Predictions of a model fitted to DFT (not first-principles results)

We ran ML-r2SCAN+rVV10 on the BeSe(110)/SrCN<sub>2</sub>(11-20) interface, coincidence cell 3 and found that its closest atomic contact across the interface is 1.67 Å.
We ran ML-r2SCAN+rVV10 on the CoB(210)/BeSe(110) interface and found that its closest atomic contact across the interface is 1.93 Å.
We ran ML-r2SCAN+rVV10 on the ZnGa<sub>2</sub>S<sub>4</sub>(100)/GeSe(001) interface, coincidence cell 3 and found that its closest atomic contact across the interface is 2.55 Å.
When the KMgF<sub>3</sub>(110)/Al<sub>5</sub>C<sub>3</sub>N(0001) interface is calculated with ML-r2SCAN+rVV10, the closest atomic contact across the interface is 1.94 Å.